compound  symmetry  case  method  result
rhombohedral CaCu(CO3)2  R-3  (10-14) slab, from the bulk band edges  ML-r²SCAN+U  ionization potential 6.35 eV
cubic CaRhPdIn  F-43m  -  ML-DFT (r2SCAN)  ΔE_f -0.58 eV per atom